Machine-learning estimates, not calculations

a hexagonal TaB₂ (0001)/hexagonal Ru₇B₃ (11-20) stack was studied in surrogate r2SCAN+rVV10, where its work of separation (WoS) equals 5.74 J/m².
Within surrogate r2SCAN+rVV10, In (101) on a ZrSi (111) substrate (remark: this method has passed no lab check, and failed one on pairs that react) is found to have an interfacial cleavage energy of 1.64 J/m².